Estimated by a model fitted to DFT

ML-predicted r²SCAN+rVV10 predicts that tetragonal Pt₂Si(101)/rhombohedral BaNiF₆(11-20) (remark: this method failed a lab check: work of separation) has a work of separation of 1 J/m². ML-predicted r²SCAN+rVV10 gives trigonal BaMg₂As₂(0001)/cubic Si(110) a work of separation of 1.1 J/m².